All results below come from a machine-learned surrogate that estimates what the named method would give; none is a calculation or measurement. Some random noise has been added.

Here the binding energy Eb (neutral pair from neutral constituents, isolated defects minus complex) for a defect pair of Cl at a substitutional site and a Co interstitial in Si is given by estimated DFT-HSE06 as 1.62 eV.
[estimated DFT-HSE06] The association energy (neutral pair from neutral constituents, isolated defects minus complex) for the complex formed by the Zr interstitial and Si-site Zr in zinc-blende Si0.5Ge0.5 (F-43m, #216, an ordered alloy) is 1.76 eV.
For Si containing a single Au interstitial attached to a vacancy with one Se on neighbouring lattice sites (remark: all defects neutral), we find the estimated DFT-HSE06 interstitial trapping energy to be 4.9 eV.
Evaluating the Eb (neutral defects, isolated defects minus complex) for the Li_i–Bi_Si complex in zinc-blende SiGe (modeled as an ordered alloy) with estimated DFT-HSE06 gives 0.1 eV.
In the estimated DFT-HSE06 description of the N interstitial added to the Bi4V complex in diamond-cubic Ge (Fd-3m) (remark: all defects neutral), the stepwise interstitial binding energy is 0.61 eV.
Property: complex binding energy (positive = bound) for neutral pair from neutral constituents; system: an Au interstitial defect complexed with a Cr interstitial defect in diamond-cubic germanium; estimated DFT-HSE06 value: 0.6 eV.
